Values estimated by a neural network for known or invented materials (not first-principles results):

We ran ML-r2SCAN on tetragonal Co1 Ir2 Sn1 (101) (space group #119) and found that its specific surface energy is 1.66 J m-2.

When orthorhombic Ag2 Au1 Rh1 S4 (100) (space group #55) is calculated with ML-r2SCAN, the E_vac − E_VBM is 5.55 eV.

We ran ML-r2SCAN with HSE06 band edges on a Si interstitial in monoclinic N3 Si2 Y1 (space group #14) (in the growth environment that most promotes this defect) (remark: further charges may be stable) and found that its defect formation energy with E_F halfway between the VBM and CBM is 4.24 eV.

When triclinic F24 Ge4 Mo9 Y2 (space group #2) is calculated with ML-r2SCAN+D4, the bulk modulus B is 29.1 GPa.

We ran ML-r2SCAN and PBEsol+U on monoclinic Bi4 Cr8 P1 S24 Sb3 (space group #11) and found that its static dielectric constant ε_0 is 26.1.

We ran ML-r2SCAN on the amorphous SiO2/HfO2 interface modified by an oxide layer of 75 at.% Dy and 25 at.% Lu on a cation basis (remark: a learned potential made the glass; this method failed a lab check; the HfO2 is largely crystalline) and found that its Vth change is -0.346 V.

When monoclinic O1 Tb2 Te2 (space group #14) is calculated with ML-r2SCAN (remark: without LO-TO splitting), the top zone-centre optical mode is 455 1/cm.

When one zirconium and one yttrium atom with their lattice sites swapped in hexagonal Ru5 Y4 Zr1 (space group #194) (charge: 0) is calculated with ML-r2SCAN, the site-exchange energy for two neighboring atoms is 0.06 eV.

We ran ML-r2SCAN+rVV10 on the interface between CoAl(110) and LaScO3(010) (orthorhombic perovskite type) (remark: this method failed a lab check) and found that its work of separation is 1.44 J m-2.

We ran ML-HSE06 on triclinic Sr(H2LuO4)2·H2O (001) (space group #2) (from the bulk band edges) and found that its E_vac − E_VBM is 6.26 eV.

When Sr2CoO2Br2 in bilayer form is calculated with ML-r2SCAN+rVV10 (remark: this method failed a lab check), the work of separation is 0.334 J m-2.

When monoclinic Cu1 Hf4 Ni3 (space group #6) is calculated with ML-r2SCAN, the plasma energy ħω_p is 2.91 eV.